# Approximate values from a learned model for real and hypothetical materials (not calculations)

Q: What does ML-r²SCAN give for GdB2 on a CdTe (001) substrate?
A: The energy per unit interface area is 0.13 J/m^2.

Task: estimate the ML-r²SCAN result for YNi on an InAlP2 (001) substrate.
Answer: energy per unit interface area -1.54 J/m^2

Q: What does ML-r²SCAN give for Hf2Ga on an AlGaSb2 (001) substrate?
A: The energy per unit interface area is 0.57 J/m^2.

Q: What does ML-r²SCAN give for Ta2AlC on a Si (111) substrate, with segregated Bi?
A: The energy per unit interface area is 0.97 J/m^2.

Q: What does ML-r²SCAN give for PdGa5 on an α-Ga2O3 (0001) substrate?
A: The energy per unit interface area is 0.82 J/m^2.

Task: estimate the ML-r²SCAN result for Re2P on a Si (001) substrate, with segregated Sb.
Answer: energy per unit interface area 1.34 J/m^2

Q: What does ML-r²SCAN give for YPt3 on diamond(001)?
A: The energy per unit interface area is 4.27 J/m^2.

Q: What does ML-r²SCAN give for Rh2Sn on a Ge (111) substrate?
A: The energy per unit interface area is 0.06 J/m^2.

Q: What does ML-r²SCAN give for MgPd on an AlGaN2 (0001) substrate?
A: The energy per unit interface area is 1.49 J/m^2.

Task: estimate the ML-r²SCAN result for HfN on a Si (110) substrate, with segregated As.
Answer: energy per unit interface area 1.19 J/m^2

Task: estimate the ML-r²SCAN result for TiAl3 on an AlGaAs2 (110) substrate.
Answer: energy per unit interface area 1.08 J/m^2

Task: estimate the ML-r²SCAN result for IrO2 on a c-BN (001) substrate.
Answer: energy per unit interface area -1.76 J/m^2